Machine-learning estimates, not calculations

Compound & Functional & Remark & Result \\
\hline
β-Co(100)/tetragonal NbPd$_{3}$(001) interface & surrogate r2SCAN+rVV10 & - & work of separation (WoS) 4.92 J/m2 \\
cubic ZnAl$_{2}$O$_{4}$(110)/cubic SrF$_{2}$(110) interface & surrogate r2SCAN+rVV10 & - & work of separation (WoS) 1.09 J/m2 \\
P63/mmc NiSb(10-11) on R-3m Cs2O(0001) & surrogate r2SCAN+rVV10 & this method failed a lab check: work of separation & work of separation (WoS) 0.52 J/m2 \\
3C-Ag(111)/cubic CoGa(111) interface & surrogate r2SCAN+rVV10 & - & work of separation (WoS) 2.51 J/m2 \\
cubic LaH$_{2}$(111)/yellow TlI(010) interface & surrogate r2SCAN+rVV10 & this method failed a lab check: work of separation & work of separation (WoS) 0.56 J/m2 \\
Ru(0001) on a Sr-terminated SrZrO$_{3}$(101) (orthorhombic perovskite structure) substrate & surrogate r2SCAN+rVV10 & this method failed a lab check: a work of adhesion's change between two substrates & interfacial cleavage energy 1.03 J/m2 \\
Cu3Au-type VIr$_{3}$(110)/tetragonal CuGaS$_{2}$(101) interface & surrogate r2SCAN+rVV10 & this method failed a lab check: work of separation & work of separation (WoS) 2.33 J/m2 \\
P21/m Y2S3(10-1) on Pnnm CaCl2(100) & surrogate r2SCAN+rVV10 & - & work of separation (WoS) 0.65 J/m2 \\